## a-ZrO<sub>2</sub> covered by BaHf, with 7 O/nm² at the interface
ML-r²SCAN results
remark: a learned potential made the glass; this method failed a lab check
EWF: 3.5 eV